These calculated values have been blurred a little, so none is exact.

Density functional theory with approximate HSE06 puts the binding energy of the complex for neutral pair from neutral constituents (energy cost of separating the pair) for the carbon-tin pair (C_Ge–Sn_Ge) in α-germanium at about 0.36 eV.
Next is the hafnium-sulfur pair (Hf_Al–S_N) in 2H-aluminum nitride, where approximate HSE06 puts the ε(2+/+) − Ev at 3.91 eV.
Approximate HSE06 | B on Ge's site next to C on Si's site in zinc-blende SiGe (F-43m, an ordered alloy) (remark: B_Ge–C_Si(-1) can rearrange into a lower defect; C_Si(0) can rearrange into a lower defect) | binding energy of the complex for neutral pair from neutral constituents (energy cost of separating the pair) | about -0.47 eV
Going by approximate HSE06, the binding energy of the complex for neutral pair from neutral constituents (energy cost of separating the pair) for the boron-tin pair (B_Ga–Sn_Ga) in zinc-blende gallium arsenide should be about -0.24 eV.
The value we adopt for the approximate r2SCAN Em in the (0 0 1) plane of vacancy-mediated tin diffusion on the titanium sublattice in hcp titanium is 0.7 eV.
For S substituting for Si in atomic layer 2 of the interface between amorphous Co0.50Si0.50 and Si (site 4, coordinated by 1 Co and 4 Si, sample 2), we find the approximate HSE06 + SOC bulk-to-site segregation energy to be -1.86 eV.
We consider vacancy-mediated nitrogen diffusion on the oxygen sublattice in rutile titanium dioxide (charge state +1) (remark: The test that the top is a first-order saddle didn't settle), for which the approximate r2SCAN 3D migration barrier is 1.35 eV.
Using approximate HSE06, we find that the binding energy of the complex for neutral pair from neutral constituents (energy cost of separating the pair) for the fluorine-phosphorus pair (F_O–P_Si) in Si2N2O (disilicon dinitride oxide) (Cmc21) (remark: the host may rearrange around F_O(0)) is 4.34 eV.
Next is a (11-21) Ru GB with O solute in interstitial void 2, where approximate r2SCAN (VASP, on a learned potential's structure, cutoff ev: 450, mesh ang: 32, semicore: True) puts the average segregation energy per defect at about -0.62 eV.
Our approximate HSE06 estimate of the ε(0/-) − Ev for the gallium-platinum pair (Ga_Si–Pt_Si) in diamond cubic silicon (Fd-3m) is 0.76 eV.
With approximate r2SCAN (VASP, relaxed, spin orbit: False), the bulk-to-site segregation energy for Sb substituting for Si in atomic layer 2 of the interface between amorphous Ti0.50Si0.50 and Si (site 4, coordinated by 2 Ti and 4 Si, sample 9) is about -1.0 eV.
For WSi2N4 on SnS2, the CBO (top layer relative to the bottom layer) expected from approximate r2SCAN+rVV10 with HSE06 band edges is about 2.20 eV.
For a system consisting of boron interstitial migration in 4H-silicon carbide (charge state +1), the approximate HSE06 Em in the (0 0 1) plane is about 1.3 eV.
Property: energy to transfer the dopant from the Si0.75Ge0.25 interior to the interface; system: the Si0.75Ge0.25/Si(110) heterojunction with Al on an interfacial Ge or Si site (1.19×10¹⁴/cm²) (remark: the alloy is an ordered stand-in); approximate r2SCAN value: 0.01 eV.
Using approximate r2SCAN, we find that the upper bound to the energy barrier for migration in three dimensions for vacancy-mediated magnesium diffusion on the aluminum sublattice in wurtzite aluminum nitride (charge state -4) (remark: The guest and the vacancy have formal charges of one sign, so they may repel, and be kept together only by the definition) is 3.0 eV.
The value we adopt for the approximate r2SCAN+rVV10 with HSE06 band edges VBO (bottom layer relative to the top layer) of GeBi2Te4/BiTeCl bilayer (remark: unreliable, as it has next to no gap; this method failed a lab check: barrier for holes) is about -1.54 eV.
